Neural-network predictions for materials that may not exist (not first-principles results):

crystal, symmetry, case, method, remark, result
WMoOS3, "P-6m2, #187", -, ML-r2SCAN+rVV10, without LO-TO splitting, highest phonon wavenumber at q = 0 (without LO–TO splitting) 595 cm^-1
amorphous SiO2/HfO2 with an oxide layer of 75% Tc and 25% Sc, -, -, ML-r2SCAN, a learned potential made the glass; this method failed a lab check; the HfO2 is largely crystalline, gate threshold voltage shift -0.186 V
AgCuZnSnTe4, "I-4, #82", "Li_Zn, in the growth limit that most favours this defect", ML-r2SCAN+rVV10 with HSE06 band edges, further charges may be stable, formation energy with the Fermi level at midgap 0.15 eV
Ru(10-10)/single-layer PdSe2, -, -, ML-r2SCAN+rVV10 with HSE06 band edges, this method failed a lab check, Schottky barrier height for electrons 1.16 eV
La2Zn2O5, "Cmcm, #63", -, ML-r2SCAN, -, bulk elastic modulus 139 GPa
Sr0.5Pb0.5HfO3/BaZrO3 on Ba0.5Sr0.5HfO3(001), -, -, an ML model of a dielectric-dependent hybrid with spin–orbit coupling, this method failed a lab check, valence band lineup (Sr0.5Pb0.5HfO3 measured from BaZrO3) 1.02 eV
RuLu7, "P4/mmm, #123", (113)-oriented surface, ML-r2SCAN+rVV10, -, γ_surf 1.34 J/m2
KGaAl2SnP4, "P63mc, #186", V_Ga, ML-r2SCAN with HSE06 band edges, further charges may be stable, ε(+/0) − Ev 0.26 eV
Ge2SnO6, "P-31m, #162", -, ML-HSE06, -, estimated band gap 3.58 eV
Y6Si4Ge2S14O7, "Cc, #9", (31-1)-oriented surface, ML-r2SCAN, -, ionization potential 6.03 eV
Sc4Ni5Sb4, "P3m1, #156", -, ML-r2SCAN, -, ħω_p 1.80 eV
Be0.9Sn0.1O1.1/single-layer WS2, -, -, ML-r2SCAN with hybrid band edges, a learned potential made the glass; this method failed a lab check, "conduction band offset (CBO, Be0.9Sn0.1O1.1 relative to WS2) 1.99 eV"
CsGeSbTe3, "P21/m, #11", -, ML-r2SCAN+rVV10, -, effective mass of holes 0.67 m_e
Fm-3m Pd(100)/Fm-3m NbN(100) interface, -, -, ML-r2SCAN+rVV10, this method failed a lab check, ideal work of separation (W_sep) 3.05 J/m2
monolayer BiOI on AuAl2(111), -, -, ML-r2SCAN+rVV10 with HSE06 band edges, this method failed a lab check, Schottky barrier height for electrons -0.55 eV
fcc Al, -, Se as a dilute alloying solute, ML-r2SCAN, -, heat of solution with respect to the pure elemental solute 1.04 eV